Learned estimates of DFT results for possibly hypothetical materials (not calculations).

* ordered Ca₀.₂₅Ba₀.₇₅O (space group R3m): ML-r²SCAN average sound velocity 2.48 km/s